Machine-learning estimates, not calculations

We ran ML-estimated r2SCAN+rVV10 on K2O(111)/Na3Sb(0001) and found that its ideal work of separation (W_sep) is 0.5 J/m^2.
We ran ML-estimated r2SCAN+rVV10 on Ti3O(0001)/BaNbO3(111) and found that its ideal work of separation (W_sep) is 2.9 J/m^2.
When MgB2(10-11)/ScN(100) is calculated with ML-estimated r2SCAN+rVV10 (remark: this method failed a lab check: work of separation), the ideal work of separation (W_sep) is 1.3 J/m^2.
When Ge2As2Te5(0001)/ScNbO4(010) is calculated with ML-estimated r2SCAN+rVV10, the ideal work of separation (W_sep) is 0.4 J/m^2.